Estimates, from a fitted model

For each compound: ML-estimated volume per atom [Å³]; ML-estimated formation enthalpy [eV atom⁻¹]; ML-estimated bulk modulus [gigapascals]
ZnSiSb2 is 27.0 -0.06 59
LiMgSnBi is 25.1 -0.35 35.9
Rb2Ta2O3F6 is 16.39 -3.2 35.1
monoclinic PbH12N4O [C2/c, no. 15] is 9.60 -0.34 17.9
Zn2VO3(PO4) is 11.98 -2.2 79
Ti7Zn2FeCo is 15.52 -0.23 124
Nd2Fe2SiC is 17.65 -0.49 99
Ti1.37Fe0.63O3 is 11.20 -2.8 165